GaSb/In0.5Al0.4375Ga0.0625As heterojunction grown on Al0.875Ga0.125Sb(001) by ML-HSE06 + SOC (remark: this method failed a lab check) -> hole barrier from the first layer into the second 0.61 eV
SrIr3Bi2 (P6/mmm), (11-20) surface by ML-r²SCAN -> surface energy 0.75 J/m²
Y2Ge2O7(001) on Cr3C2(001) by ML-r2SCAN+rVV10 (remark: this method failed a lab check) -> work of separation 2.24 J/m²
HfS3(001) on a CuGaS2(101) substrate by ML-r2SCAN+rVV10 with HSE06 band edges -> valence offset (film less substrate) -0.99 eV
SrMoO4(001) (scheelite type)/TiN(001) interface by ML-r2SCAN+rVV10 with HSE06 band edges -> electron barrier 0.44 eV
TiSi on InGaP2(001) by ML-r²SCAN -> interface energy 0.48 J/m²
B2 Fe1 Si2 Ta14 Tb1 (No. 6) by ML-r²SCAN -> bulk modulus 201 GPa
YIn contact to diamond(100) by ML-r2SCAN with HSE06 band edges (remark: this method failed a lab check) -> electron barrier 4.45 eV